Estimated by a model fitted to DFT

Crystal & Symmetry & System & Method & Result \\
\hline
Si & - & strontium–platinum complex (Sr_Si–Pt_Si) & surrogate hybrid DFT (HSE06) & association energy (positive = bound) for (Pt_Si–Sr_Si)′ formed from Pt_Si× + Sr_Si′ 1.57 eV \\
4H-SiC & - & chromium–boron complex (Cr_i–B_C) & estimated hybrid DFT (HSE06) & association energy (positive = bound) for (B_C–Cr_i)× formed from B_C′ + Cr_i• 1.11 eV \\
theta-Al2O3 & C2/m & As on O's site next to Ca on Al's site & surrogate hybrid DFT (HSE06) & association energy (positive = bound) for (As_O–Ca_Al)• formed from As_O•• + Ca_Al′ 1.84 eV \\
α-quartz SiO2 & P3221 & Li on Si's site next to interstitial H & estimated hybrid DFT (HSE06) & association energy (positive = bound) for E_F at midgap 4.13 eV \\
baddeleyite (ZrO2) & - & tin–germanium complex (Sn_Zr–Ge_Zr) & surrogate hybrid DFT (HSE06) & association energy (positive = bound) for neutral defects 0.22 eV \\
polar orthorhombic HfO2 & Pca21, No. 29 & vacancy–arsenic complex (V_O–As_O) & ML-predicted hybrid DFT (HSE06) & association energy (positive = bound) for (As_O–V_O)••••••• formed from As_O••••• + V_O•• -0.85 eV \\
2H-WSe2 & P63/mmc & La on W's site next to O on Se's site & ML-predicted hybrid DFT (HSE06) & association energy (positive = bound) for (La_W–O_Se)′′ formed from La_W′′ + O_Se× 0.86 eV \\
GaN & - & hydrogen–chromium complex (H_i–Cr_i) & ML-predicted hybrid DFT (HSE06) & association energy (positive = bound) for (Cr_i–H_i)••• formed from Cr_i•• + H_i• -0.5 eV \\
Si2N2O & Cmc21 & C on N's site next to Sn on Si's site & ML-hybrid DFT (HSE06) & association energy (positive = bound) for (C_N–Sn_Si)× formed from C_N× + Sn_Si× 0.11 eV \\
cubic C & Fd-3m, No. 227 & oxygen–sulfur complex (O_i–S_C) & surrogate hybrid DFT (HSE06) & association energy (positive = bound) for E_F at midgap 3.27 eV \\
2H-MoS2 & P63/mmc, No. 194 & gallium–fluorine complex (Ga_Mo–F_S) & surrogate hybrid DFT (HSE06) & association energy (positive = bound) for (F_S–Ga_Mo)′ formed from F_S× + Ga_Mo′ 1.53 eV \\
wurtzite BeO & - & chlorine–barium complex (Cl_O–Ba_Be) & surrogate hybrid DFT (HSE06) & association energy (positive = bound) for E_F at the CBM 1.46 eV \\
monoclinic InGaZnO4 & P2/m, No. 10 & vacancy–sulfur complex (V_Ga–S_O), atomically ordered alloy & surrogate hybrid DFT (HSE06) & association energy (positive = bound) for neutral defects 3.66 eV \\
2H-WS2 & P63/mmc & N on S's site next to interstitial Ni & ML-estimated hybrid DFT (HSE06) & association energy (positive = bound) for neutral defects 1.35 eV \\
beta-Ga2O3 & C2/m, No. 12 & nitrogen–molybdenum complex (N_O–Mo_Ga) & surrogate hybrid DFT (HSE06) & association energy (positive = bound) for neutral defects 1.5 eV \\
zinc-blende GaAs & F-43m & F on As's site next to S on As's site & ML-predicted hybrid DFT (HSE06) & association energy (positive = bound) for (F_As–S_As)••• formed from F_As•• + S_As• -0.31 eV \\
Ge & - & chlorine–sodium complex (Cl_i–Na_Ge) & ML-predicted hybrid DFT (HSE06) & association energy (positive = bound) for (Na_Ge–Cl_i)′′ formed from Na_Ge′′′ + Cl_i• 1.49 eV \\
MgO & Fm-3m & F on O's site next to interstitial N & surrogate hybrid DFT (HSE06) & association energy (positive = bound) for (F_O–N_i)••• formed from F_O• + N_i•• -0.72 eV \\
monoclinic HfZrO4 & Pc, No. 7 & vacancy–iron complex (V_Hf–Fe_Hf), atomically ordered alloy & ML-hybrid DFT (HSE06) & association energy (positive = bound) for (Fe_Hf–V_Hf)′′′′′ formed from Fe_Hf′ + V_Hf′′′′ -0.37 eV \\
ZnO & - & zinc–gallium complex (Zn_i–Ga_Zn) & surrogate hybrid DFT (HSE06) & association energy (positive = bound) for E_F at the CBM -0.55 eV \\
hexagonal La2O3 & P-3m1, No. 164 & oxygen–carbon complex (O_i–C_O) & estimated hybrid DFT (HSE06) & association energy (positive = bound) for (C_O–O_i)•• formed from C_O•••• + O_i′′ 3.27 eV \\
rutile SnO2 & P42/mnm & Ca on Sn's site next to P on Sn's site & ML-hybrid DFT (HSE06) & association energy (positive = bound) for neutral defects 3.26 eV \\
α-quartz GeO2 & P3121 & C on O's site next to Cl on O's site & estimated hybrid DFT (HSE06) & association energy (positive = bound) for E_F at the CBM 2.34 eV \\
AlN & - & lutetium–gallium complex (Lu_Al–Ga_Al) & ML-predicted hybrid DFT (HSE06) & association energy (positive = bound) for E_F at the VBM -0.01 eV \\